## lithium gadolinium oxide (Li8GdO6) (R-3), (21-31)-oriented surface
ML-r2SCAN results
adsorption energy of H by r2SCAN: -1.77 eV